Rough figures, taken from calculations and perturbed at random

At the approximate DFT-HSE06 level, C on O's site next to interstitial F in monoclinic HfO2 (P21/c) (remark: the host may rearrange around C_O–F_i(-1); C_O–F_i can rearrange into a lower defect; F_i can rearrange into a lower defect) shows a binding energy of the complex for (C_O-Fᵢ)[-] from C_O[0] + Fᵢ[-] (positive means attraction) of 1.47 eV.